Neither calculated nor measured, every value below is a machine-learned model's estimate of what the named method would find. Some random noise has been added.

We report the ML-estimated HSE06 pairing energy (positive means attraction) for neutral pair from neutral constituents for Al on Ce's site next to interstitial C in ceria (CeO2) (Fm-3m) as about 3.2 eV.
In the case of a cluster of two As substituted next to a vacancy in diamond-cubic Ge (Fd-3m) with interstitial Na attached (remark: all defects neutral), the stepwise interstitial binding energy from ML-estimated HSE06 is 1.3 eV.
The short answer is that the ML-estimated HSE06 binding energy Eb (positive = bound) for neutral pair from neutral constituents for V_Hf-S_O in monoclinic ordered Hf0.5Zr0.5O2 (#7, an ordered alloy) is 4.34 eV.
If ML-estimated HSE06 is used for a dopant-vacancy complex of composition Be3V in diamond-cubic Ge (Fd-3m) with interstitial S attached, the resulting capture energy (drop in energy on adding one neutral interstitial to the neutral cluster) is about 5.9 eV.
Within ML-estimated HSE06, the binding energy (positive means attraction) for neutral pair from neutral constituents for Bi on As's site next to Br on As's site in CuAu-I ordered InGaAs2 (P-4m2, an ordered alloy) comes to 0.44 eV.
We report the ML-estimated HSE06 binding energy of the complex for neutral defects (> 0 is attractive) for a defect pair of a substitutional Nb impurity and a substitutional Y impurity in diamond-cubic Ge as about 2.83 eV.
For reference, the ML-estimated r2SCAN interfacial segregation energy (energy at the preferred interface site, taking the semiconductor interior as zero) for Bi at a site normally held by Ge at the FeGe (FeSi type)/Ge(110) interface (remark: an idealized interface) is -1.6 eV.
Evaluating the pair binding energy (neutral pair from neutral constituents, positive = bound) for the Hf_i–P_Ge center in diamond-cubic Ge (Fd-3m) with ML-estimated HSE06 gives 0.29 eV.
Within the ML-estimated HSE06 approximation, the binding energy of the added interstitial for an extra O atom between lattice sites trapped by a complex of one vacancy and four Be on adjoining lattice sites in diamond-cubic Ge (Fd-3m) (remark: all defects neutral) takes the value about 4.0 eV.
With ML-estimated r2SCAN, the interface segregation energy (lowest-energy interface site minus semiconductor bulk site) for substitutional P on the Si site located at the SiGe(110)/Mg boundary (remark: an idealized interface) is -0.96 eV.
Based on ML-estimated HSE06, the total complex binding energy (summed formation energies of the neutral constituents minus that of the neutral cluster) for the vacancy-dopant cluster S3SbV in diamond-cubic Ge (Fd-3m) is estimated at about 8.09 eV.
At the ML-estimated r2SCAN level, the relaxed separation work for Al₃Sc(111) on C49-type TiSi₂(111) with S impurities at 5.8e14 cm⁻² between them (remark: not checked against measurements) is 0.81 J m-2.
The ML-estimated r2SCAN separation energy per unit area (after relaxation, impurity kept on the side that minimizes the energy) for the Sn(100)-on-ZnAl₂O₄(001) interface carrying an amount of H equivalent to 1/4 ML (remark: not checked against measurements) is 0.2 J m-2.
When one P atom in place of a host Si atom at the Be/Si(110) interface (remark: an idealized interface) is treated with ML-estimated r2SCAN, the dopant segregation energy (positive if the dopant prefers the semiconductor interior to every interface site) is -0.8 eV.
In ML-estimated HSE06, the binding energy (positive if they attract) (between neutral defects) associated with the complex formed by a chlorine dopant on an arsenic site and a selenium dopant on an arsenic site in CuAu-I ordered In0.5Ga0.5As (P-4m2, #115, long-range-ordered alloy) is 0.0 eV.
Using ML-estimated r2SCAN, we find that the dopant segregation energy (positive if the dopant prefers the semiconductor interior to every interface site) for the O_i defect at the junction of Ca and Si(110) (remark: an idealized interface) is -2.87 eV.
The ML-estimated r2SCAN+rVV10 data give the relaxed separation work for the W(110)/Nb₂C(0001) interface with 8.3 O atoms per square nanometre (remark: this method has passed no lab check, and failed one on pairs that react) as about 2.01 J m-2.
